Estimated by a model fitted to DFT

{"formula": "wurtzite AlN", "case": "Br_N-Zn_Al pair", "xc": "estimated HSE06", "pair binding energy at total charge +1 [eV]": 1.73}